Crystal & Theory & Density [g/cm³] \\
\hline
melt-quenched amorphous 78SiO2–22Sc2O3 (mol%) & an ML model of a learned potential & 2.67 \\
melt-quenched amorphous Ge31Sb10Te52S7 & an ML model of a learned potential & 5.35 \\
melt-quenched amorphous Ge45Sb5Se50 & an ML model of a learned potential & 4.71 \\
melt-quenched amorphous Ge54Se14Te32 & an ML model of a learned potential & 5.13 \\
amorphous Ge18Se15As6Te61 & an ML model of a learned potential & 5.12 \\
melt-quenched amorphous Si0.45Al0.27Sc0.22La0.06O1.031N0.463 & an ML model of a learned potential & 3.29 \\
amorphous Ge17As12Te28S43 & an ML model of a learned potential & 3.79 \\
melt-quenched amorphous Si0.6Mg0.27Ti0.13O1.39N0.226 & an ML model of a learned potential & 2.68 \\
melt-quenched amorphous 61.3SiO2–18.4Al2O3–16TiO2–4.3La2O3 (mol%) & an ML model of a learned potential & 2.78 \\
melt-quenched amorphous 71.8SiO2–10.5Sc2O3–17.7TiO2 (mol%) & an ML model of a learned potential & 2.58 \\
melt-quenched amorphous Si0.78Sc0.2Ti0.02O1.01N0.593 & an ML model of a learned potential & 2.84 \\
amorphous Si42Y30Ta28 oxide & an ML model of a learned potential & 4.76 \\
melt-quenched amorphous 54Ta2O5–46Al2O3 (mol%) & an ML model of a learned potential & 5.54 \\
melt-quenched amorphous 48.9Al2O3–47.3SiO2–3.8Ta2O5 (mol%) & an ML model of a learned potential & 2.97 \\
amorphous As24S38Te38 & an ML model of a learned potential & 4.31 \\
amorphous S77Sr23 oxynitride with 39% N & an ML model of a learned potential & 3.51 \\
melt-quenched amorphous Si0.73La0.27O1.288N0.385 & an ML model of a learned potential & 3.73 \\
melt-quenched amorphous Ge20Si10As9Se61 & an ML model of a learned potential & 3.86 \\
melt-quenched amorphous 48.4Al2O3–36.1SiO2–15.6Y2O3 (mol%) & an ML model of a learned potential & 3.25 \\
melt-quenched amorphous As33Ge18Se34Te15 & an ML model of a learned potential & 4.53 \\
melt-quenched amorphous Si35Ge11S54 & an ML model of a learned potential & 2.04 \\
amorphous Sr49Al26Si25 oxide & an ML model of a learned potential & 3.63 \\
amorphous Ga24As17Te59 & an ML model of a learned potential & 5.21 \\
amorphous Si79Sr21 oxide & an ML model of a learned potential & 2.72 \\
amorphous Si69Sc18La13 oxide & an ML model of a learned potential & 3.01 \\
amorphous Sb92Mg8 oxynitride with 21% N & an ML model of a learned potential & 5.00 \\
amorphous As17Si16Te49Se18 & an ML model of a learned potential & 4.55 \\
amorphous Y35Sc28Si26Al11 oxide & an ML model of a learned potential & 3.92 \\
melt-quenched amorphous Ta0.45Ge0.43Mg0.12O1.258N0.565 & an ML model of a learned potential & 5.81 \\
amorphous As57Ti43 oxynitride with 32% N & an ML model of a learned potential & 4.30 \\
amorphous Ge22Si14S34Se30 & an ML model of a learned potential & 3.04 \\
melt-quenched amorphous As34Sb6Te41S19 & an ML model of a learned potential & 4.88 \\